# Properties predicted by machine learning for possibly hypothetical materials (not calculations)

[an ML model of the study of a defect (r2SCAN+rVV10, against HSE06's band edges)] zinc telluride (ZnTe) (No. 181), point defect Ni_i (remark: further charges may be stable): mid-gap defect formation energy in the most favourable chemical-potential limit = 1.20 eV
[an ML model of the study of a defect (r2SCAN+rVV10, against HSE06's band edges, with one trapped carrier's self-interaction removed)] Mg2CdSe3 (Cc), interstitial H (remark: further charges may be stable): mid-gap defect formation energy in the most favourable chemical-potential limit = 1.84 eV
[ML-r2SCAN with HSE06 band edges] Ag3RhF6 (No. 69), point defect F_i, in the growth limit that most favours this defect (remark: further charges may be stable): formation energy ΔE_f with the Fermi level at the center of the bandgap = 0.44 eV
[an ML model of the study of a defect (r2SCAN, against HSE06's band edges, with one trapped carrier's self-interaction removed)] Bi2SiO5 (Cmc21), Mg on Si's site (remark: further charges may be stable): mid-gap defect formation energy in the most favourable chemical-potential limit = 0.51 eV
[ML-r2SCAN with HSE06 band edges] Ge(TeO3)2 (No. 14), point defect Al_Ge, in the growth limit that most favours this defect (remark: further charges may be stable): formation energy ΔE_f with the Fermi level at the center of the bandgap = 0.07 eV
[ML-r2SCAN+rVV10 with HSE06 band edges] SnSeS (P3m1), F on S's site, in the growth that favours it most (remark: further charges may be stable): formation energy ΔE_f with the Fermi level at the center of the bandgap = 0.30 eV
[an ML model of the study of a defect (r2SCAN, against HSE06's band edges)] Hf3GeO8 (No. 215), point defect Zn_i (remark: further charges may be stable): mid-gap defect formation energy in the most favourable chemical-potential limit = 4.35 eV
[an ML model of the study of a defect (r2SCAN+rVV10, against HSE06's band edges)] Pb2SbI (No. 166), point defect H_i (remark: further charges may be stable): mid-gap defect formation energy in the most favourable chemical-potential limit = 1.46 eV
[ML-r2SCAN with HSE06 band edges] distrontium silicide (Sr2Si) (No. 62), point defect La_Sr, in the growth limit that most favours this defect (remark: further charges may be stable): formation energy ΔE_f with the Fermi level at the center of the bandgap = -0.12 eV
[ML-r2SCAN with HSE06 band edges] magnesium phosphide (Mg3P2) (No. 206), point defect N_P, in the growth limit that most favours this defect (remark: further charges may be stable): formation energy ΔE_f with the Fermi level at the center of the bandgap = 1.31 eV
[an ML model of the study of a defect (r2SCAN+rVV10, against HSE06's band edges)] MgHg3Se4 (No. 215), point defect H_i (remark: further charges may be stable): mid-gap defect formation energy in the most favourable chemical-potential limit = 0.80 eV
[ML-r2SCAN+rVV10 with HSE06 band edges] Sb4TeSe5 (R3m), Te vacancy, in the growth that favours it most (remark: further charges may be stable): formation energy ΔE_f with the Fermi level at the center of the bandgap = 0.83 eV
[ML-r2SCAN with HSE06 band edges] Zr15GeO32 (I-42m), O vacancy, in the growth that favours it most (remark: further charges may be stable): formation energy ΔE_f with the Fermi level at the center of the bandgap = 0.91 eV
[ML-r2SCAN with HSE06 band edges] BaZnAsF (No. 129), point defect As_F, in the growth limit that most favours this defect (remark: further charges may be stable): formation energy ΔE_f with the Fermi level at the center of the bandgap = 3.36 eV
[an ML model of the study of a defect (r2SCAN, against HSE06's band edges)] copper germanium sulfide (Cu2GeS3) (No. 9), point defect H_i (remark: further charges may be stable): mid-gap defect formation energy in the most favourable chemical-potential limit = 1.68 eV
[ML-r2SCAN with HSE06 band edges] palladium diphosphide (PdP2) (No. 58), point defect V_Pd, in the growth limit that most favours this defect (remark: further charges may be stable): formation energy ΔE_f with the Fermi level at the center of the bandgap = 2.58 eV